Surrogate-model predictions for possibly hypothetical materials (not first-principles results):

At the ML-r2SCAN meta-GGA level, BaPtIn (space group Pnma) shows a second-order elastic constant C33 of 84 GPa.
At the ML-r2SCAN meta-GGA level, Cr2MnZnS (space group No. 25) shows a second-order elastic constant C33 of 134 GPa.
At the ML-r2SCAN+rVV10 level, Ga2BTe3 (space group No. 12) shows a second-order elastic constant C33 of 50 GPa.
According to ML-r2SCAN+rVV10, Si15GeCl16 (space group No. 114) has a second-order elastic constant C33 of 23 GPa.